To the reader: each result here is what a machine-learned model estimates the named functional would give, not a calculation or measurement. Some random noise has been added.

Turning to a substitutional Bi atom at the buried interface of Ru2Si (Co2Si type)-covered Ge(111) (remark: an idealized interface), the ML-predicted r2SCAN interfacial dopant segregation energy amounts to -1.5 eV.
The ML-predicted r2SCAN+rVV10 functional places the work of adhesion (energy per area to part the interface into relaxed surfaces, leaving the impurity where the energy is lower) for Pb(111) bonded to B-ended VB2(0001) (aluminium diboride structure) with S at a dose of 1.3e15 cm^-2 in between (remark: this method has passed no lab check, and failed one on pairs that react) at about 0.6 J/m2.
The ML-predicted r2SCAN+rVV10 result for the interfacial work of separation of Sb(0001) on AlN(11-20) (wurtzite structure) with N at an areal density of 8.4 nm^-2 where the two meet (remark: this method failed its lab check) is 0.6 J/m2.
Evaluating the segregation energy (energy change on moving the dopant from inside the semiconductor to its most stable interface site) for the B_i defect at the boundary between Si(001) and a film of Hf (remark: an idealized interface) with ML-predicted r2SCAN gives -4.6 eV.
What does ML-predicted HSE06 give for the pair binding strength (energy by which the neutral pair lies below its separate neutral constituents) of one O atom in an interstitial position immediately neighbouring substitutional Zr on the Si site in SiGe? 0.9 eV.
The ML-predicted HSE06 value of the pair binding strength (energy by which the neutral pair lies below its separate neutral constituents) for one As atom in place of a host Ge atom and an interstitial Nb atom side by side in germanium is about 0.3 eV.
[ML-predicted HSE06] The binding energy (separated minus paired, all defects neutral) for Zr substituting for Si with Mn occupying one Si site as its nearest neighbour in SiGe (F-43m) is 1.1 eV.
The short answer is that the ML-predicted HSE06 neutral-interstitial binding energy for the Al interstitial held at a dopant-vacancy complex of composition P4V in silicon is about 4.17 eV.
